Approximate values: calculated results with some random noise added.

The short answer is that the approximate r2SCAN+rVV10 with HSE06 band edges hole barrier from the lower sheet into the upper for the AlOCl/SnO vdW heterojunction (remark: this method failed a lab check: barrier for holes) is about 2.50 eV.
As for the Sb2Te2Se/MoS2 vdW heterojunction (remark: this method failed a lab check: barrier for holes), the hole barrier from the lower sheet into the upper with approximate r2SCAN+rVV10 with HSE06 band edges comes out at -1.52 eV.
Within the approximate r2SCAN+rVV10 with HSE06 band edges approximation, the hole barrier from the lower sheet into the upper for the PbO/PtSe2 vdW heterojunction (remark: this method failed a lab check: barrier for holes) takes the value about -0.3 eV.
Within approximate r2SCAN+rVV10 with HSE06 band edges, the hole barrier from the lower sheet into the upper for the SrFI/GaS vdW heterojunction (remark: this method failed a lab check: barrier for holes) comes to 0.2 eV.
With approximate r2SCAN+rVV10 with HSE06 band edges, the hole barrier from the lower sheet into the upper for the BiTeCl/SnS2 vdW heterojunction (remark: this method failed a lab check: barrier for holes) is about -0.74 eV.
For the hole barrier from the lower sheet into the upper for the MoSSe/PtSeS vdW heterojunction (remark: this method failed a lab check: barrier for holes), the approximate r2SCAN+rVV10 with HSE06 band edges value is -1.37 eV.
In the case of the MoSi2N4/SnS vdW heterojunction (remark: this method failed a lab check: barrier for holes), the hole barrier from the lower sheet into the upper from approximate r2SCAN+rVV10 with HSE06 band edges is 0.60 eV.
The approximate r2SCAN+rVV10 with HSE06 band edges functional places the hole barrier from the lower sheet into the upper for PbO on MoSeS (remark: this method failed a lab check: barrier for holes) at -0.64 eV.
